At the ML-r2SCAN+rVV10 level, RbLuO2(0001) with an As(0001) overlayer (remark: this method failed a lab check) shows a work of separation of 0.34 J/m².
According to ML-r2SCAN+rVV10, CuInSe2(101) with an Ac(111) overlayer (remark: this method failed a lab check) has a work of separation of 2.21 J/m².